# Output of a DFT surrogate for real and hypothetical materials (not simulated directly)

Calculations on Be4HgCd2ZnSb16 in P21/c with ML-r²SCAN+rVV10 yield a bulk modulus B of 46.8 GPa.
Calculations on Hf6Mg8Al3Cu4 in P4/mbm with ML-r²SCAN yield a bulk modulus B of 81 GPa.
Calculations on Ba2Co12P7 in Cc with ML-r²SCAN yield a bulk modulus B of 148 GPa.
With ML-r²SCAN+rVV10, we obtain for Ca2ZrO3 in P63/mmc a bulk modulus B of 155 GPa.